zirconium carbide/silicon(111) interface, with interfacial Mo by ML-r2SCAN -> interfacial energy 0.76 J m⁻²
Hf6IrGa2 (I4/mcm) by ML-r2SCAN -> plasma frequency 2.65 eV
a-Lu27P15Se13S45 by ML-r2SCAN with HSE06's shift (remark: a learned potential made the glass; this method failed a lab check) -> predicted Tauc gap energy E_T 2.58 eV
BeAs2 (C2/c), oxygen on the arsenic site by ML-DD-RSH-CAM (remark: further charges may be stable) -> trap level E_t − E_v (0/−1) 0.35 eV
LaxBi1−xAlO3 (x = 0.5)/PbZrxHf1−xO3 (x = 0.75), coherently strained to (001)-oriented LaAl0.5In0.5O3 by an ML model of a dielectric-dependent hybrid+SOC (remark: this method failed a lab check) -> conduction band offset (PbZr0.75Hf0.25O3 relative to La0.5Bi0.5AlO3) -0.27 eV
BaYPt10 (Pmmm), (122) surface by ML-r2SCAN -> surface energy γ 1.56 J m⁻²
Hg3SSe2 (Cc) by ML-DD-r2SCANH with spin-orbit coupling -> predicted E_gap 0.09 eV
Ac2NbCrS4O4 (I-4m2) by ML-r2SCAN+U -> bulk elastic modulus 79 GPa
K2SnAsH (P21/m) by ML-r2SCAN+rVV10 -> effective mass of electrons 0.227 m_e
LiLa2NbN4 (Pmn21) by ML-HSE06 -> predicted E_gap 2.81 eV
HfTh2Mg4CO12 (P212121) by ML-r2SCAN, quasi-harmonic to first order -> mean linear thermal expansion coefficient at room temperature from r2SCAN 8.3 ppm/K
interface between Nb3La and amorphous silica by ML-r2SCAN (remark: a learned potential made the glass; this method failed a lab check) -> eWF 3.21 eV
Ca3Mg2Cu2As4 (P-3m1), indium on the magnesium site, in the growth that favours it most by ML-r2SCAN with HSE06 band edges (remark: further charges may be stable) -> formation energy for E_F in the middle of the band gap 0.72 eV
MnAl9Si2 (P-3m1), (10-10) surface by ML-RPBE -> RPBE-calculated adsorption energy E_ads for OH -1.02 eV
Y3CoGaS7 (P63) by ML-r2SCAN (remark: without LO-TO splitting) -> highest phonon wavenumber at q = 0 (without LO–TO splitting) 393 cm-1
Pnma Cr3C2(001) on P63/mmc WS2(0001) by ML-r2SCAN+rVV10 with HSE06 band edges (remark: this method failed a lab check) -> n-type Schottky barrier 0.64 eV
Rb2InAlBi4 (P21), (100) surface by ML-r2SCAN -> ionization energy 3.13 eV
platinum(110)/antimonene monolayer contact by ML-r2SCAN+rVV10 -> W_ad (unrelaxed) 3.27 J m⁻²
Ta5GaIn2 (I4/mcm), (100) surface by ML-RPBE -> S adsorption energy (RPBE) -3.16 eV
Hf-terminated strontium hafnate (101) with a hafnium(0001) overlayer by ML-r2SCAN+rVV10 (remark: this method failed a lab check) -> work of interfacial separation per unit area 1.98 J m⁻²
SbI2Cl (Pbcn) by ML-r2SCAN+rVV10 -> effective hole mass 1.63 m_e
Hg12B16Se15S15 (P21) by ML-r2SCAN and PBEsol+U -> static k value 12.7
HfNi2Ga/cadmium selenide (0001) interface by ML-r2SCAN with HSE06 band edges (remark: this method failed a lab check) -> n-type Schottky barrier -0.52 eV
MgHg2Te3 (Cc), mercury-on-tellurium antisite defect by ML-HSE06 (remark: further charges may be stable) -> trap level E_t − E_v (+1/0) 0.79 eV
Bi3O4Br (Pnna), (100) surface by ML-r2SCAN -> surface energy γ 0.29 J m⁻²
Fr2PbF4 (I4/mmm) by ML-r2SCAN -> bulk elastic modulus 30.3 GPa
BaMg3Al2 (C2/m) by ML-r2SCAN -> ΔH_f -0.12 eV atom⁻¹
gadolinium monosilicide/3C-SiC(110) interface by ML-r2SCAN -> interfacial energy 2.12 J m⁻²
a-Zr0.58Y0.42O1.392N0.265 by ML-r2SCAN (remark: a learned potential made the glass) -> zero-frequency dielectric constant 23.0
Au3Cu/cadmium sulfide (0001) interface by ML-r2SCAN with HSE06 band edges (remark: this method failed a lab check) -> n-type Schottky barrier 0.54 eV
Fm-3m SrF2(110) on P4mm BaTiO3(100) by ML-r2SCAN+rVV10 with HSE06 band edges -> valence band offset (SrF2 relative to BaTiO3) -2.74 eV
La3Mg2TaO9 (P21/c) by ML-r2SCAN -> ion-clamped dielectric constant (r²SCAN) 4.34